Properties predicted by machine learning for known or invented materials.

Formula, Symmetry, System, Functional, Remark, Result
"In2O3–SiO2–ZnO glass (39.9 mol% In2O3, 32.2 mol% SiO2, 28 mol% ZnO)", -, -, ML-r²SCAN+rVV10, a learned potential made the glass, formation energy -2.1 eV/atom
TlCuZrSe2S, Cmcm, (001) facet, ML-r²SCAN+rVV10, -, ionization potential (IP) 4.9 eV